Machine-learning estimates, not calculations

When NbGe$_2$(10$\bar{1}$0) (P6$_2$22) deposited on NbIr(100) (P4/mmm) is calculated with ML-estimated r2SCAN+rVV10, the interface separation energy is 4.54 J/m².
We ran ML-estimated r2SCAN+rVV10 on HfGeO$_4$(001) (I4$_1$/a) deposited on Ca$_4$Bi$_2$O(001) (I4/mmm) and found that its interface separation energy is 0.77 J/m².
We ran ML-estimated r2SCAN+rVV10 on W$_2$C(111) (Pbcn) deposited on RuGe(100) (P2$_1$3) (remark: this method failed a lab check: work of separation) and found that its interface separation energy is 3.94 J/m².
We ran ML-estimated r2SCAN+rVV10 on RhSi(110) (P2$_1$3) deposited on Si(110) (Fd$\bar{3}$m) (remark: this method failed a lab check: work of separation) and found that its interface separation energy is 2.31 J/m².
We ran ML-estimated r2SCAN+rVV10 on VFeSb(100) (F$\bar{4}$3m) deposited on Cu$_2$HgGeS$_4$(001) (I$\bar{4}$2m) and found that its interface separation energy is 2.31 J/m².
When Ti$_5$Si$_4$(101) (P4$_1$2$_1$2) deposited on TaSi$_2$(10$\bar{1}$0) (P6$_4$22) is calculated with ML-estimated r2SCAN+rVV10, the interface separation energy is 3.7 J/m².
When NbRu(111) (P4/mmm) deposited on Cu$_3$Sn(100) (Pmmn) is calculated with ML-estimated r2SCAN+rVV10, the interface separation energy is 3.6 J/m².
We ran ML-estimated r2SCAN+rVV10 on RuAl(100) (Pm$\bar{3}$m) deposited on ZnSb(010) (Pbca) (remark: this method failed a lab check: work of separation) and found that its interface separation energy is 3.71 J/m².
When F-43m GaAs(100) on Fm-3m BaTe(100) is calculated with ML-estimated r2SCAN+rVV10, the interface separation energy is 0.54 J/m².
When P-43m Cu3NbSe4(110) on F-43m CdTe(110) is calculated with ML-estimated r2SCAN+rVV10, the interface separation energy is 0.5 J/m².
When CuAu(101)/lithium niobate-type LiTaO$_3$(11$\bar{2}$0) is calculated with ML-estimated r2SCAN+rVV10 (remark: this method failed a lab check: a work of adhesion's change between two substrates), the work of interfacial separation per unit area is 1.12 J/m².
We ran ML-estimated r2SCAN+rVV10 on ZnO(11$\bar{2}$0) (P6$_3$mc) deposited on BiNbO$_4$(100) (Pnna) and found that its interface separation energy is 1.48 J/m².
When NbAu$_2$(11$\bar{2}$0) (P6/mmm) deposited on WC(10$\bar{1}$0) (P$\bar{6}$m2) is calculated with ML-estimated r2SCAN+rVV10, the interface separation energy is 3.93 J/m².
When Pm-3n Mo3Si(111) on R-3m Ba2NF(01-12) is calculated with ML-estimated r2SCAN+rVV10 (remark: this method failed a lab check: work of separation), the interface separation energy is 0.92 J/m².
We ran ML-estimated r2SCAN+rVV10 on Cr$_3$C(001) (Pnma) deposited on Co$_2$B(101) (I4/mcm) and found that its interface separation energy is 5.8 J/m².
When ZnO(0001)B (P6$_3$mc) deposited on Bi$_2$O$_2$Se(112) (I4/mmm) is calculated with ML-estimated r2SCAN+rVV10, the interface separation energy is 1.69 J/m².